Estimated by a model fitted to DFT

ML-estimated HSE06 run on diamond (C), substitutional chlorine neighboring interstitial beryllium finished: pair binding energy ((Cl_C-Be_i)^{•} from Cl_C^{•} + Be_i^{×}, energy released on pairing) = 2 eV
ML-predicted HSE06 run on cubic BAs, nitrogen atom occupying an arsenic lattice site neighboring a silicon atom occupying a boron lattice site finished: pair binding energy ((N_As-Si_B)^{×} from N_As′ + Si_B^{•}, energy released on pairing) = 1.36 eV
ML-estimated HSE06 run on zincblende ZnTe, magnesium atom occupying a zinc lattice site neighboring a zinc vacancy finished: pair binding energy (Fermi level at the valence band maximum, energy released on pairing) = 0.21 eV
ML-estimated HSE06 run on 4H-SiC, barium atom occupying a silicon lattice site neighboring antisite carbon on the silicon sublattice finished: pair binding energy (Fermi level in the middle of the gap, energy released on pairing) = 1.32 eV
ML-HSE06 run on wurtzite ZnO [P63mc], vacancy of Zn next to interstitial O finished: pair binding energy ((V_Zn-O_i)′′ from V_Zn′′ + O_i^{×}, energy released on pairing) = 0.61 eV
ML-estimated HSE06 run on wurtzite AlN [#186], rhenium atom occupying an aluminum lattice site neighboring a zirconium atom occupying an aluminum lattice site finished: pair binding energy ((Re_Al-Zr_Al)^{×} from Re_Al′ + Zr_Al^{•}, energy released on pairing) = 1.18 eV
surrogate HSE06 run on alpha-quartz SiO2 [#154], fluorine atom occupying an oxygen lattice site neighboring a selenium atom occupying an oxygen lattice site finished: pair binding energy ((F_O-Se_O)^{••} from F_O^{•} + Se_O^{•}, energy released on pairing) = -0.42 eV
ML-predicted HSE06 run on Si2N2O [#36], arsenic atom occupying a nitrogen lattice site neighboring antisite nitrogen on the oxygen sublattice finished: pair binding energy ((As_N-N_O)′ from As_N^{×} + N_O′, energy released on pairing) = 0.03 eV
ML-estimated HSE06 run on diamond cubic Si, substitutional palladium neighboring interstitial manganese finished: pair binding energy (Fermi level at the conduction band minimum, energy released on pairing) = 1.43 eV
ML-predicted HSE06 run on wurtzite GaN [P63mc], Y on Ga's site next to interstitial Co finished: pair binding energy ((Y_Ga-Co_i)^{•} from Y_Ga^{×} + Co_i^{•}, energy released on pairing) = 0.23 eV
surrogate HSE06 run on β-Ga2O3 [#12], magnesium atom occupying a gallium lattice site neighboring a silicon atom occupying an oxygen lattice site finished: pair binding energy (Fermi level at the host's own trapped hole's level, energy released on pairing) = 3.37 eV
surrogate HSE06 run on cubic InP [#216], sodium atom occupying an indium lattice site neighboring interstitial hydrogen finished: pair binding energy ((Na_In-H_i)′ from Na_In′′ + H_i^{•}, energy released on pairing) = 1.3 eV
surrogate HSE06 run on 2H-MoS2 [#194], strontium atom occupying a molybdenum lattice site neighboring a tungsten atom occupying a molybdenum lattice site finished: pair binding energy (neutral defects, energy released on pairing) = 0.12 eV
surrogate HSE06 run on theta-Al2O3, antisite aluminum on the oxygen sublattice neighboring a tellurium atom occupying an oxygen lattice site finished: pair binding energy (neutral defects, energy released on pairing) = 1.31 eV
ML-HSE06 run on rutile TiO2 [#136], calcium atom occupying a titanium lattice site neighboring a lutetium atom occupying a titanium lattice site finished: pair binding energy ((Ca_Ti-Lu_Ti)′′′ from Ca_Ti′′ + Lu_Ti′, energy released on pairing) = -0.16 eV
estimated HSE06 run on zincblende CdTe [#216], silver atom occupying a cadmium lattice site neighboring interstitial iron finished: pair binding energy (neutral defects, energy released on pairing) = 1.29 eV